# Learned estimates of DFT results for materials that may not exist (not simulated directly)

ML-r²SCAN+rVV10 run on amorphous zirconium lanthanum niobium yttrium oxide (La/(Zr+La+Nb+Y) = 0.26, Nb/(Zr+La+Nb+Y) = 0.23, Y/(Zr+La+Nb+Y) = 0.13) (remark: a learned potential made the glass) finished: mass density (ρ) = 5.54 g/cm³
ML-r²SCAN+rVV10 run on amorphous Al58Si25La17 oxynitride with 50% N (remark: a learned potential made the glass) finished: mass density (ρ) = 3.85 g/cm³
ML-r²SCAN+rVV10 run on amorphous Hf28Sb33Te39 (remark: a learned potential made the glass) finished: mass density (ρ) = 7.69 g/cm³
ML-r²SCAN+rVV10 run on a-As–Se–S (23 at.% As, 44 at.% Se and 33 at.% S) (remark: a learned potential made the glass) finished: mass density (ρ) = 3.62 g/cm³
ML-r²SCAN+rVV10 run on amorphous Ti67Al28As5 oxide (remark: a learned potential made the glass) finished: mass density (ρ) = 3.78 g/cm³
ML-r²SCAN+rVV10 run on amorphous germanium tin gallium oxide (Sn/(Ge+Sn+Ga) = 0.32, Ga/(Ge+Sn+Ga) = 0.15) (remark: a learned potential made the glass) finished: mass density (ρ) = 5.02 g/cm³
ML-r²SCAN+rVV10 run on amorphous Y58Ge23Hf14Si5 oxide (remark: a learned potential made the glass) finished: mass density (ρ) = 5.57 g/cm³
ML-r²SCAN+rVV10 run on amorphous In52Zn31Ga17 oxide (remark: a learned potential made the glass) finished: mass density (ρ) = 6.29 g/cm³
ML-r²SCAN+rVV10 run on amorphous niobium aluminum lithium oxide (Al/(Nb+Al+Li) = 0.15, Li/(Nb+Al+Li) = 0.03) (remark: a learned potential made the glass) finished: mass density (ρ) = 4.07 g/cm³
ML-r²SCAN+rVV10 run on amorphous Si66P23B11 oxynitride with 19% N (remark: a learned potential made the glass) finished: mass density (ρ) = 2.38 g/cm³
ML-r²SCAN+rVV10 run on amorphous Al45Sn31Ba14In10 oxide (remark: a learned potential made the glass) finished: mass density (ρ) = 5.05 g/cm³
ML-r²SCAN+rVV10 run on amorphous aluminum scandium oxide (Al0.64Sc0.36O1.5) (remark: a learned potential made the glass) finished: mass density (ρ) = 3.39 g/cm³